Estimates, from a fitted model

# ML-estimated electron affinity [eV]; ML-estimated fundamental band gap [eV]; ML-estimated formation enthalpy [eV/atom]
GaAgHg2Te4: 4.54, 0.33, -0.23
HoCr2F9: 4.45, 4.05, -3.41
SrSb6Te4Se6: 4.43, 0.54, -0.41
HgH6Cl3ON: 3.68, 3.77, -0.72
CsNi: 1.88, 1.52, 0.13
TlInSn3S8: 4.11, 1.89, -0.54
BaIn6Hg3TeS12: 4.53, 2.01, -0.75
Ni0.75Mn0.25O: 1.88, 3.30, -1.46
CdHg(SCO)4: 3.36, 3.15, -0.60
CsCu: 1.72, 2.35, 0.10
HfN1.14O0.06: 2.44, 2.09, -1.98
Be3P2: 3.28, 1.56, -0.49
HSr2Ga(CN2)4: 1.51, 4.02, -0.50
Na3CaZn2P3: 2.03, 1.68, -0.70
AlH5CI3N2 [Amm2]: 3.05, 2.84, -0.48
EuTl2Sn0.2Ge0.8S4: 3.87, 1.86, -0.98
Bi2Br3Cl9: 5.16, 2.17, -0.64
IrI4: 4.27, 1.29, -0.15
Sm4P2O3: 2.95, 1.22, -2.91
Rb10Ce3Cl19: 2.14, 3.50, -2.42
CrCd2I7: 4.49, 1.89, -0.61
Na9La2Sb5: 2.61, 0.75, -0.72
Bi0.05Gd0.95NaO3: 2.39, 3.15, -2.42